# Learned estimates of DFT results for known or invented materials (not simulated directly)

Sr8Y3MnBi4Se20 (P-1), Se on Y's site / ML-HSE06 (remark: further charges may be stable) / trap level E_t − E_v (+/0) 0.50 eV
Na2Rh2GeS6 (C2/m), interstitial Ge / ML-HSE06 (remark: further charges may be stable) / trap level E_t − E_v (+/0) 1.48 eV
MgCdSi2P4 (No. 82), aluminum incorporated on the magnesium sublattice (AlMg) / ML-r²SCAN with HSE06 band edges (remark: further charges may be stable) / trap level E_t − E_v (+/0) 2.10 eV
Zn2SiO4 (zinc silicate) (No. 122), aluminum incorporated on the zinc sublattice (AlZn) / ML-r²SCAN with HSE06 band edges (remark: further charges may be stable) / trap level E_t − E_v (+/0) 4.74 eV
Mn4P6N12S (No. 217), phosphorus interstitial (P_i) / ML-HSE06 (remark: further charges may be stable) / trap level E_t − E_v (+/0) 2.83 eV
ZnTe (zinc telluride), zinc interstitial (Zn_i) / ML-HSE06 (remark: further charges may be stable) / trap level E_t − E_v (+/0) 1.35 eV
KCa4(BO3)3 (No. 40), carbon incorporated on the oxygen sublattice (CO) / ML-HSE06 (remark: further charges may be stable) / trap level E_t − E_v (+/0) 2.59 eV
chalcopyrite magnesium germanium arsenide, arsenic antisite on the germanium site (AsGe) / ML-r²SCAN+rVV10 with HSE06 band edges (remark: further charges may be stable) / trap level E_t − E_v (+/0) 1.05 eV
Bi2SnO6 (No. 2), chlorine incorporated on the oxygen sublattice (ClO) / ML-DD-RSH-CAM (remark: further charges may be stable) / trap level E_t − E_v (+/0) 2.41 eV
BaGe7P10 (No. 1), phosphorus interstitial (P_i) / ML-HSE06 (remark: further charges may be stable) / trap level E_t − E_v (+/0) 1.15 eV
double perovskite Sr2ScTaO6 (No. 14), gold incorporated on the oxygen sublattice (AuO) / ML-r²SCAN with HSE06 band edges (remark: further charges may be stable) / trap level E_t − E_v (+/0) 3.18 eV
NbS3 (niobium trisulfide) (No. 14), nitrogen incorporated on the sulfur sublattice (NS) / ML-DD-RSH-CAM (remark: further charges may be stable) / trap level E_t − E_v (+/0) 0.40 eV
BiF5 (bismuth pentafluoride) (No. 87), arsenic incorporated on the bismuth sublattice (AsBi) / ML-r²SCAN+rVV10 with HSE06 band edges (remark: further charges may be stable) / trap level E_t − E_v (+/0) 1.64 eV
Ag2CdGeSe4 (No. 121), phosphorus incorporated on the selenium sublattice (PSe) / ML-HSE06 (remark: further charges may be stable) / trap level E_t − E_v (+/0) 0.01 eV
CaAlBO4 (P21), Si on Al's site / ML-DD-RSH-CAM (remark: further charges may be stable) / trap level E_t − E_v (+/0) 8.00 eV
Mg6PbO8 (No. 225), carbon incorporated on the oxygen sublattice (CO) / ML-HSE06 (remark: further charges may be stable) / trap level E_t − E_v (+/0) 2.72 eV
BeZnGe2Sb4 (I-4), Ge on Be's site / ML-HSE06 (remark: further charges may be stable) / trap level E_t − E_v (+/0) 0.56 eV
ordered In1.5Ga0.5O3 (No. 206), gallium vacancy defect (VGa) / ML-r²SCAN with HSE06 band edges (remark: further charges may be stable) / trap level E_t − E_v (+/0) 1.28 eV
Sr3P4 (Fdd2), S on P's site / ML-HSE06 (remark: further charges may be stable) / trap level E_t − E_v (+/0) 0.59 eV
AgVO3 (Cm), Ho on Ag's site / ML-r²SCAN with HSE06 band edges (remark: further charges may be stable; 4f levels left out) / trap level E_t − E_v (+/0) 2.33 eV
Sr2Ti4ZnSi2SnO17 (No. 44), silicon vacancy defect (VSi) / ML-r²SCAN with HSE06 band edges (remark: further charges may be stable) / trap level E_t − E_v (+/0) 1.69 eV
Ca3Zn3Mo2O12 (Ia-3d), O vacancy / ML-r²SCAN with HSE06 band edges (remark: further charges may be stable) / trap level E_t − E_v (+/0) 3.37 eV
PuO2 (plutonium(IV) oxide) (No. 62), oxygen vacancy defect (VO) / ML-r²SCAN with HSE06 band edges (remark: further charges may be stable) / trap level E_t − E_v (+/0) 2.39 eV
Bi3InSn2Se8 (No. 12), uranium incorporated on the tin sublattice (USn) / ML-HSE06 (remark: further charges may be stable) / trap level E_t − E_v (+/0) 0.55 eV
ordered MgSe0.2S0.8 (No. 139), sulfur interstitial (S_i) / ML-r²SCAN with HSE06 band edges (remark: further charges may be stable) / trap level E_t − E_v (+/0) 0.63 eV
Ca6GaN5 (No. 193), lanthanum incorporated on the calcium sublattice (LaCa) / ML-HSE06 (remark: further charges may be stable) / trap level E_t − E_v (+/0) 1.59 eV
SiO2 (silicon dioxide) (No. 154), boron incorporated on the silicon sublattice (BSi) / ML-PBE0 (remark: further charges may be stable) / trap level E_t − E_v (+/0) 0.55 eV
CuAlGeS4 (No. 82), fluorine incorporated on the sulfur sublattice (FS) / ML-r²SCAN with HSE06 band edges (remark: further charges may be stable) / trap level E_t − E_v (+/0) 1.17 eV
Tl2MgSnS4 (I-42m), Sr on Sn's site / ML-HSE06 (remark: further charges may be stable) / trap level E_t − E_v (+/0) 0.19 eV
SiF4 (F-43m), interstitial Si / ML-r²SCAN with HSE06 band edges (remark: further charges may be stable) / trap level E_t − E_v (+/0) 6.16 eV
ordered Hg0.8Zn0.2S (No. 160), sulfur antisite on the zinc site (SZn) / ML-DD-RSH-CAM (remark: further charges may be stable) / trap level E_t − E_v (+/0) 0.63 eV
BaGe(BO3)2 (No. 167), germanium vacancy defect (VGe) / ML-DD-RSH-CAM (remark: further charges may be stable) / trap level E_t − E_v (+/0) 2.62 eV